Properties predicted by machine learning for possibly hypothetical materials:

titanium diselenide (0001) on top of iron diarsenide (010) by ML-r2SCAN+rVV10 (remark: this method failed a lab check) -> interfacial work of separation 0.34 J m-2
lanthanum monosulfide (100) on top of Mo2GaC(0001) by ML-r2SCAN+rVV10 (remark: this method failed a lab check) -> interfacial work of separation 2.26 J m-2
OsAl2(101) on top of rhombohedral lanthanum aluminate (11-20) by ML-r2SCAN+rVV10 (remark: this method failed a lab check) -> interfacial work of separation 1.74 J m-2
barium stannate (100) on top of tantalum dioxide (100) by ML-r2SCAN+rVV10 (remark: this method failed a lab check) -> interfacial work of separation 2.13 J m-2
tetragonal germanium dioxide (110) on top of indium antimonide (110) by ML-r2SCAN+rVV10 (remark: this method failed a lab check) -> interfacial work of separation 0.79 J m-2
calcium(111) on top of PrMg2(100) by ML-r2SCAN+rVV10 (remark: this method failed a lab check) -> interfacial work of separation 1.35 J m-2
P4/mmm Ba2Nb5O9(001) on I4/mmm Sr2TiO4(001) by ML-r2SCAN+rVV10 (remark: this method failed a lab check) -> interfacial work of separation 2.04 J m-2
thorium monotelluride (100) on top of hafnium diboride (0001) by ML-r2SCAN+rVV10 (remark: this method failed a lab check) -> interfacial work of separation 5.31 J m-2
C2/m TaSb2(20-1) on P-4m2 InGaP2(112) [zincblende (110)] by ML-r2SCAN+rVV10 (remark: this method failed a lab check) -> interfacial work of separation 0.81 J m-2
P-421m BaSe3(001) on P-3m1 BaMg2Bi2(10-11) by ML-r2SCAN+rVV10 (remark: this method failed a lab check) -> interfacial work of separation 0.56 J m-2
IrGe(001) on top of calcium zirconate (001) by ML-r2SCAN+rVV10 (remark: this method failed a lab check) -> interfacial work of separation 1.38 J m-2
Pnma Ni2Ge(100) on Cmcm BaPd(010) by ML-r2SCAN+rVV10 (remark: this method failed a lab check) -> interfacial work of separation 1.90 J m-2